Machine-learning estimates, not calculations

Calculations on La on Hf's site next to interstitial Mn in HfO2 (space group Pca21) with surrogate HSE06 (remark: shallow levels aren't counted) yield a trap level E$_{t}$ − E$_{v}$ (-1/-2) of 4.71 eV.